delta-strontium metasilicate, Sr-site Li
functional: ML-DD-RSH-CAM
remark: further charges may be stable
acceptor ionization energy (0/1−): 2.56 eV

Ti2CaRuTe2 (P-1)
functional: ML-DFT (r2SCAN)
remark: without LO-TO splitting
ω<sub>max</sub>(Γ): 295 1/cm

LaAg (Pm-3m), (111) surface
functional: ML-DFT (LDA)
work function Φ: 3.03 eV

Sr<sub>2</sub>LaScO<sub>5</sub> (P4/mmm, tetragonal)
functional: ML-DFT (r2SCAN)
high-frequency dielectric constant: 4.00

hexagonal NbN(10-10)/rutile RuO<sub>2</sub>(110) stack
functional: ML-r²SCAN+rVV10
remark: this method failed a lab check
interface separation energy: 1.42 J/m^2

Ni2RhSe2 (P63/mmc), (0001) surface
functional: ML-RPBE
RPBE adsorption energy of OOH: 4.45 eV

Na<sub>3</sub>Li<sub>2</sub>TcO<sub>6</sub> (C2/m, monoclinic)
functional: ML-DFT (r2SCAN)
hole mass: 4.7 m_0

CsCl-type ZrOs, neutral Os vacancy defect, at the Os-rich extreme
functional: ML-DFT (r2SCAN)
formation energy: 1.84 eV

Al<sub>0.75</sub>Ga<sub>0.25</sub>As/Al<sub>0.3125</sub>Ga<sub>0.6875</sub>As<sub>0.1875</sub>P<sub>0.8125</sub> heterojunction, coherently strained to (001)-oriented Al<sub>0.0625</sub>Ga<sub>0.9375</sub>As
functional: ML-HSE06+SOC
remark: this method failed a lab check
conduction band offset E<sub>c</sub>(second layer) − E<sub>c</sub>(first layer): -0.20 eV

TlBe<sub>2</sub>VF<sub>8</sub> (R-3, rhombohedral)
functional: ML-r²SCAN+U
hole mass: 27.6 m_0

Ca<sub>3</sub>CrSb<sub>2</sub>F<sub>15</sub> (I-42d, tetragonal)
functional: ML-DFT (r2SCAN)
remark: without LO-TO splitting
ω<sub>max</sub>(Γ): 583 1/cm

CsTi<sub>3</sub>GaBi<sub>4</sub> (P6/mmm, hexagonal)
functional: ML-r²SCAN+rVV10
formation enthalpy: -0.32 eV/atom